Estimates, from a fitted model

For each compound: ML-estimated bandgap [eV]; ML-estimated Young's modulus [GPa]; ML-estimated thermal conductivity [W/(m K)]; ML-estimated mean atomic volume [Å³]; ML-estimated energy of formation [eV per atom]
Na2Pd(IO3)6 = 2.0 42.7 1.28 15.0 -0.58
Hg0.9Cd0.1Te = 0.15 37.5 0.93 34 -0.20
Br16 Cd11 Fe4 P4 = 2.2 30.5 1.12 28 -0.78
Pb0.95In0.05Te0.45Se0.35S0.2 = 0.41 60 0.82 30 -0.43
ErCl0.92F0.08O = 6.0 88 3.52 16.8 -3.51
Ba1 Cu1 O2 = 1.4 103 2.77 16.1 -1.87
Mn0.4Zn0.6GeN2 = 2.7 209 11.6 11.9 -0.39
CuIn0.32Al0.68Se2 = 1.9 69 2.03 22 -0.69
La2 O6 Si1 Zn1 = 5.0 175 3.78 11.8 -3.31
Cl2 I2 Sr1 = 2.4 19.2 0.66 35 -1.60
Ho0.9Lu0.1VO4 = 3.8 142 7.1 13.2 -3.19
Cd3 Na7 O9 V1 = 3.0 67 1.54 14.2 -1.78
Ti0.94V0.06CoSb = 0.9 190 15.4 16.9 -0.63
Zn2Sb0.75Ta0.25N3 = 2.1 166 7.9 13.0 -0.24
BaLa2Zn0.9Fe0.1O5 = 3.5 138 1.70 15.2 -3.15
Li3FeTe0.3Se2.7 = 1.4 42.0 1.48 20 -1.04